Estimates for ideal, clean interfaces

Task: estimate the ML-predicted r2SCAN+rVV10 result for a film of tantalum disilicide (0001) [P6422] on cesium auride (110) [Pm-3m] (remark: this method failed a lab check: work of separation).
Answer: work per unit area to separate the interface into two free surfaces 1.14 J/m^2

Task: estimate the ML-predicted r2SCAN+rVV10 result for a film of nickel antimonide (10-10) [P63/mmc] on zirconium(10-10) [P63/mmc].
Answer: work per unit area to separate the interface into two free surfaces 3.45 J/m^2